# Approximate values from a learned model for materials that may not exist

Calculations on amorphous Ta72Ti28 oxynitride with 40% N with an ML model of a learned potential yield a volumetric mass density of 6.1 g/cc.